These calculated values have been blurred a little, so none is exact

| compound | space group | case | functional | remark | result |
|---|---|---|---|---|---|
| α-Al2O3 | - | nearest-neighbor pair of Zr substituting for Al and Ga substituting for Al | approximate HSE06 | - | binding energy of the complex formed via Ga_Al(0) + Zr_Al(+1) → Ga_Al–Zr_Al(+1) 0 eV |
| wurtzite AlN | - | first-neighbour pair formed by the N vacancy and substitutional Sc on the Al site | approximate HSE06 | - | (+3/+2) level measured from the valence band maximum 0.64 eV |
| C | - | Zn_int [+2], diamond-cubic | approximate r2SCAN | - | migration enthalpy (in all three dimensions) 0.67 eV |
| InGaZnO4 | P2/m | nearest-neighbor pair of a H atom at an interstitial site and a vacancy on the In site, an ordered alloy | approximate HSE06 | - | -1/-2 thermodynamic level (from VBM) 1.1 eV |
| HfZrO4 | Pc | F_O-Ta_Hf pair, an ordered alloy | approximate HSE06 | some electrons of Ta_Hf(-3) may be the host's own | binding energy (attraction positive) for F_O(+1) + Ta_Hf(-3) → F_O–Ta_Hf(-2) 0.31 eV |
| zinc-blende BAs | - | extra, interstitial H atom beside As at a B site | approximate HSE06 | - | transition level above valence band (+1/0) 1.45 eV |
| cubic BN | - | nearest-neighbour pair of substitutional Mg on the B site and the V_N defect | approximate HSE06 | - | charge transition level (-1/-2) below the conduction band minimum 0.33 eV |
| zinc-blende GaSb | - | nearest-neighbor pair of the Sb vacancy and Ga at a Sb site | approximate HSE06 | Ga_Sb–v_Sb(-3) can rearrange into a lower defect; the host may rearrange around Ga_Sb–v_Sb(-3); Ga_Sb–v_Sb can rearrange into a lower defect | energy of the -1/-3 transition above the valence band top 0.26 eV |